Surrogate-model predictions

hexagonal GaN, B on the Ga site paired with an extra, interstitial Cu atom; ML-predicted HSE06; binding energy (positive if they attract) (between neutral defects) 0.83 eV
SiC, As_Si + V_Si complex in charge state -1, 4H; ML-estimated HSE06; migration barrier 4.23 eV
c-Si, Ag on Si's site next to Te on Si's site; ML-estimated HSE06; binding energy (positive if they attract) (Ag_Si(-1) + Te_Si(+1) → Ag_Si–Te_Si(0)) 2.06 eV
InGaZnO4 (space group P2/m), Sc atom occupying an In site beside a N atom occupying an O site, an ordered alloy; estimated HSE06; reaction energy gain for N_O(+4) + Sc_In(0) → N_O–Sc_In(+4) -0.05 eV
monoclinic HfO2, Mn on Hf's site next to Si on Hf's site; estimated HSE06 (remark: shallow levels aren't counted); ε(+2/+1) referenced to the valence band edge 0.62 eV
GeO2 (space group P42/mnm), Pd_int in the +4 charge state, rutile; estimated r2SCAN; rate-limiting migration barrier 1.95 eV
wurtzite AlN, beryllium on the aluminum site paired with carbon on the aluminum site; ML-predicted HSE06 (remark: shallow levels aren't counted); -3/-4 charge-state transition energy above the VBM 5.57 eV
wurtzite BeO, 0 state of O-site C with an adjacent O vacancy; ML-estimated HSE06; migration barrier 3.02 eV